Calculated results with some random noise added

According to approximate DFT-HSE06, an oxygen divacancy in rutile germanium dioxide (P42/mnm) (remark: at or just beyond a band edge in HSE06) has a (0/−2) charge transition level above the VBM of 4.13 eV.
According to approximate DFT-HSE06, Hf-site Ta adjacent to interstitial H in polar orthorhombic hafnium oxide (Pca21) has a (−1/−2) charge transition level above the VBM of 5.26 eV.
According to approximate DFT-HSE06, P-site S adjacent to a missing In atom in zinc blende indium phosphide (remark: S_P–v_In(+1) can rearrange into a lower defect; S_P–v_In can rearrange into a lower defect) has a (+1/0) charge transition level above the VBM of -0.19 eV.
According to approximate DFT-HSE06, C-site B adjacent to C-site S in 4H-silicon carbide has a (+1/0) charge transition level above the VBM of 2.86 eV.
According to approximate DFT-HSE06, Hf-site Ga adjacent to Hf-site W in ordered Hf0.5Zr0.5O2 (Pc) (alloy with ordered site occupancy) (remark: some electrons of Ga_Hf–W_Hf(-4) may be the host's own; some electrons of Ga_Hf–W_Hf(-7) may be the host's own; Ga_Hf–W_Hf(-7) may not be converged; the host may rearrange around Ga_Hf–W_Hf(-7); a level of Ga_Hf–W_Hf may be missing) has a (−4/−7) charge transition level above the VBM of 5.03 eV.
At the approximate DFT-HSE06 level, Al-site Ge adjacent to Al-site Hf in wurtzite aluminum nitride (P63mc) shows a (−1/−2) charge transition level above the VBM of 5.64 eV.
At the approximate DFT-HSE06 level, Y-site Al adjacent to O-site F in bixbyite yttrium oxide shows a (0/−1) charge transition level above the VBM of 5.15 eV.
At the approximate DFT-HSE06 level, Sn-site Al adjacent to Sn-site In in cassiterite (tin dioxide) (remark: the host may rearrange around Al_Sn–In_Sn(+1)) shows a (+1/0) charge transition level above the VBM of 0.84 eV.